Compound	Space group	Case	Theory	Remark	Result
tetragonal Ba16NaO32Zr7	P4/mmm	-	ML-r2SCAN meta-GGA	-	predicted VBM–CBM gap 0.00 eV
a-Hf0.8Dy0.2O1.9/MoSe2 monolayer	-	-	ML-r2SCAN with hybrid band edges	a learned potential made the glass; this method failed a lab check; 4f levels left out	electron barrier height 2.20 eV
amorphous Zn38As19Se43	-	-	ML-r2SCAN+rVV10	a learned potential made the glass	formation energy per atom -0.47 eV atom⁻¹
amorphous Zn24.4Ga17.8Sn2.2O55.6	-	-	ML-r2SCAN+rVV10	a learned potential made the glass	material density 5.46 g cm⁻³
trigonal Cl6RbScSr	P-31c	-	ML-r2SCAN+rVV10	-	CBM effective mass 31 m₀
tetragonal Cu2Ga3	P4/mmm	-	ML-r2SCAN+rVV10	-	predicted VBM–CBM gap 0.00 eV
PtS2 monolayer in contact with Sn(101)	-	-	ML-r2SCAN+rVV10	-	ideal work of separation (unrelaxed) 0.48 J/m^2
Na3Sb	Fm-3m	(110) surface	ML-r2SCAN+rVV10	-	surface energy γ 0.47 J/m^2